SrMg2Mn3O8 [Pma2] was studied in ML-r2SCAN+U shifted to the HSE06 gap, where its refractive index along the c axis at 589 nm equals 2.39.
Within ML-r2SCAN+U shifted to the HSE06 gap, Ca2CuTaO6 [P21/c] is found to have a refractive index along the c axis at 589 nm of 2.98.
Li2ScBe2BiSe6 [Pna21] was studied in ML-r2SCAN+rVV10 shifted to the HSE06 gap, where its refractive index along the c axis at 589 nm equals 2.95.
LaMg2H7 [P41212] was studied in ML-r2SCAN shifted to the HSE06 gap, where its refractive index along the c axis at 589 nm equals 2.39.
Within ML-r2SCAN+rVV10 shifted to the HSE06 gap, Hf5Sn7O24 [P1] is found to have a refractive index along the c axis at 589 nm of 2.03.
Within ML-r2SCAN+rVV10 shifted to the HSE06 gap, BaY2Te4 [Pnma] is found to have a refractive index along the c axis at 589 nm of 3.14.
Within ML-r2SCAN shifted to the HSE06 gap, Sr2WSe5 [Pnma] is found to have a refractive index along the c axis at 589 nm of 3.33.
KSrGaF6 [P312] was studied in ML-r2SCAN shifted to the HSE06 gap, where its refractive index along the c axis at 589 nm equals 1.38.
Within ML-r2SCAN+rVV10 shifted to the HSE06 gap, CsCeS2 [R-3m] is found to have a refractive index along the c axis at 589 nm of 2.04.
Within ML-r2SCAN shifted to the HSE06 gap, Cs3RbSn2O8 [C2/m] is found to have a refractive index along the c axis at 589 nm of 1.74.
Rb7Li5P2Br4Cl2 [Cc] was studied in ML-r2SCAN shifted to the HSE06 gap, where its refractive index along the c axis at 589 nm equals 2.00.
Within ML-r2SCAN shifted to the HSE06 gap, Ag2HfTiO5 [I4/mmm] is found to have a refractive index along the c axis at 589 nm of 2.19.
KAlW2O8 [C2/c] was studied in ML-r2SCAN shifted to the HSE06 gap, where its refractive index along the c axis at 589 nm equals 1.81.
MgOsTaO6 [P42nm] was studied in ML-r2SCAN shifted to the HSE06 gap, where its refractive index along the c axis at 589 nm equals 2.80.
RbNb(PO4)2 [R-3] was studied in ML-r2SCAN shifted to the HSE06 gap, where its refractive index along the c axis at 589 nm equals 1.79.
Within ML-r2SCAN shifted to the HSE06 gap, Zn4MnO4S [Imm2] is found to have a refractive index along the c axis at 589 nm of 2.17.
Within ML-r2SCAN shifted to the HSE06 gap, AcWN3 [R3c] is found to have a refractive index along the c axis at 589 nm of 3.29.
Within ML-r2SCAN shifted to the HSE06 gap, AlTlAu2F12 [Pmmn] is found to have a refractive index along the c axis at 589 nm of 1.66.
Ca5Zr3F22 [P-1] was studied in ML-r2SCAN shifted to the HSE06 gap+SOC, where its refractive index along the c axis at 589 nm equals 1.54.
Within ML-r2SCAN shifted to the HSE06 gap, VSb(SeO3)4 [P21/c] is found to have a refractive index along the c axis at 589 nm of 1.93.
Within ML-r2SCAN+rVV10 shifted to the HSE06 gap, CsSbSe2 [R-3m] is found to have a refractive index along the c axis at 589 nm of 3.37.
FeSnPtBr2F6 [P-1] was studied in ML-r2SCAN+U+rVV10 shifted to the HSE06 gap, where its refractive index along the c axis at 589 nm equals 2.02.
HgGaO2 [Pna21] was studied in ML-r2SCAN shifted to the HSE06 gap, where its refractive index along the c axis at 589 nm equals 2.46.
Within ML-r2SCAN shifted to the HSE06 gap, La3SbO7 [Cmmm] is found to have a refractive index along the c axis at 589 nm of 2.01.